Surrogate-model predictions

- 4H-carborundum, complex of chlorine incorporated on the carbon sublattice and the nitrogen interstitial (Cl$_{C}$–N$_{i}$): surrogate DFT-HSE06 complex binding energy for (Cl$_{C}$-N$_{i}$)[+] formed from Cl$_{C}$[2+] + N$_{i}$[-] (energy cost of separating the pair) 2.05 eV